Estimates for ideal, clean interfaces

| formula | method | work of separation W_sep [J m⁻²] |
|---|---|---|
| Pd3Te2(110)/HfIr3(100) interface | ML-predicted r2SCAN+rVV10 | 3.68 |